Estimated by a model fitted to DFT

Crystal	Method	Work per unit area to separate the interface into two free surfaces [J m-2]
W5Si3(100) [I4/mcm]/LiPd(0001) [P-6m2] junction	estimated r2SCAN+rVV10	3.1